Estimated by a model fitted to DFT

Formula; Theory; Remark; Result
SrMg2As2(10-11) on a Hf2N2S(01-11) substrate; estimated r²SCAN+rVV10; -; work of separation per unit area 0.79 J m-2
P63mc CdS(11-20) on R3m InSe(0001); estimated r²SCAN+rVV10; -; work of separation per unit area 0.23 J m-2
Pt2Te3(0001) on an InSiTe3(0001) substrate; estimated r²SCAN+rVV10; this method failed a lab check: work of separation; work of separation per unit area 0.4 J m-2
SrMnO3(100) on a BaCO3(101) substrate; estimated r²SCAN+rVV10; -; work of separation per unit area 1.15 J m-2
MoN(11-20) on a Hf(0001) substrate; estimated r²SCAN+rVV10; -; work of separation per unit area 4.85 J m-2
Pbcn W2C(010) on Pnnm CrB4(001); estimated r²SCAN+rVV10; -; work of separation per unit area 5.83 J m-2
TiAlN2(001) [rock salt (100)] on a NiSb2(101) substrate; estimated r²SCAN+rVV10; -; work of separation per unit area 1.73 J m-2
I4/mmm NbPd3(001) on C2/m Pt3Si(10-1); estimated r²SCAN+rVV10; -; work of separation per unit area 4.01 J m-2
R-3m NaRhO2(10-14) on I4/mmm Sr2TiO4(001); estimated r²SCAN+rVV10; -; work of separation per unit area 0.96 J m-2
Ga(010) on Ti-ended Ti2GaC(0001) (211 MAX structure); estimated r²SCAN+rVV10; this method has passed no lab check, and failed one on pairs that react; interface separation energy 3.82 J m-2
orthorhombic CaSnO3(100) on an InGaSb2(100) [zincblende (110)] substrate; estimated r²SCAN+rVV10; -; work of separation per unit area 0.81 J m-2
Pt(111) on top of Hf-terminated HfB2(0001); estimated r²SCAN+rVV10; this method has passed no lab check, and failed one on pairs that react; interface separation energy 6.34 J m-2
Ca(111) on top of TiAl-terminated Ti3AlC(111); estimated r²SCAN+rVV10; this method has passed no lab check, and failed one on pairs that react; interface separation energy 2.03 J m-2
Pm-3m YbIn(110) on Pna21 ZnSiN2(010); estimated r²SCAN+rVV10; this method failed a lab check: work of separation; work of separation per unit area 1.84 J m-2
P63/mmc RhTe(10-10) on Pm-3m Ti3AlC(100); estimated r²SCAN+rVV10; -; work of separation per unit area 2.46 J m-2
Fm-3m HoTe(100) on P4/mmm FePt(001); estimated r²SCAN+rVV10; -; work of separation per unit area 2.46 J m-2